Machine-learning estimates, not calculations

Formula, Symmetry, Case, Functional, Remark, Transition level below conduction band (+2/+1) [eV]
wurtzite AlN, P63mc, As on N's site next to Cd on Al's site, ML-HSE06, shallow levels aren't counted, 4.44